Estimated by a model fitted to DFT

HfZrO4 [Pc], F on O's site next to O on Hf's site, an ordered alloy
functional: surrogate DFT-HSE06
E_bind (F_O^{•} + O_Hf′′ -> (F_O–O_Hf)′, positive means attraction): 1.16 eV

AlAs [F-43m], Si migration by the vacancy mechanism, zinc-blende, on Al's site, paired with a vacancy of Al, charge -2
functional: ML-predicted DFT-r2SCAN
migration barrier: 2.35 eV

zircon-type HfSiO4, magnesium–gallium defect pair (Mg_Hf–Ga_Si)
functional: ML-predicted DFT-HSE06
remark: shallow levels aren't counted
transition level ε(−/2−) measured from the VBM: 1.4 eV

rutile GeO2 [P42/mnm], Zn on Ge's site next to Zr on Ge's site
functional: ML-predicted DFT-HSE06
E_bind (Zn_Ge′ + Zr_Ge^{×} -> (Zn_Ge–Zr_Ge)′, positive means attraction): 0.29 eV

2H-WSe2 [P63/mmc], S on Se's site next to interstitial C
functional: surrogate DFT-HSE06
E_bind (S_Se^{×} + C_i^{••} -> (S_Se–C_i)^{••}, positive means attraction): 0.27 eV

zinc-blende InP [F-43m], As on In's site next to Nb on In's site
functional: ML-DFT-HSE06
E_bind (E_F at midgap, positive means attraction): 0.16 eV

α-Al2O3 [#167], potassium–fluorine defect pair (K_i–F_O)
functional: ML-estimated DFT-HSE06
E_bind (neutral pair from neutral constituents, positive means attraction): 2.47 eV

4H-SiC [#186], iron–boron defect pair (Fe_i–B_C)
functional: estimated DFT-HSE06
E_bind (neutral pair from neutral constituents, positive means attraction): 2.6 eV

beta-Si3N4, zinc–tin defect pair (Zn_Si–Sn_Si)
functional: surrogate DFT-HSE06
remark: shallow levels aren't counted
transition level ε(−/2−) measured from the VBM: 1.6 eV

wurtzite AlN [#186], yttrium–silicon defect pair (Y_Al–Si_N)
functional: surrogate DFT-HSE06
E_bind (Si_N^{•••} + Y_Al^{×} -> (Si_N–Y_Al)^{•••}, positive means attraction): 1.19 eV

alpha-GaN, manganese–beryllium defect pair (Mn_i–Be_Ga)
functional: ML-DFT-HSE06
remark: shallow levels aren't counted
transition level ε(2+/+) measured from the VBM: 1.4 eV

α-quartz SiO2 [#154], phosphorus–arsenic defect pair (P_Si–As_O)
functional: estimated DFT-HSE06
E_bind (E_F at midgap, positive means attraction): 2.33 eV

rhombohedral LaAlO3, fluorine–beryllium defect pair (F_O–Be_Al)
functional: ML-predicted DFT-HSE06
E_bind (E_F at midgap, positive means attraction): 0.58 eV

InGaZnO4 [#10], zirconium–boron defect pair (Zr_In–B_In), atomically ordered alloy
functional: ML-estimated DFT-HSE06
E_bind (E_F at the CBM, positive means attraction): 0.23 eV

monoclinic HfO2 [#14], nickel–nitrogen defect pair (Ni_i–N_O)
functional: surrogate DFT-HSE06
remark: shallow levels aren't counted
transition level ε(5+/4+) measured from the VBM: 0.9 eV

h-BN [#194], strontium–iron defect pair (Sr_B–Fe_B)
functional: ML-predicted DFT-HSE06
E_bind (Fe_B^{×} + Sr_B^{×} -> (Fe_B–Sr_B)^{×}, positive means attraction): 1.25 eV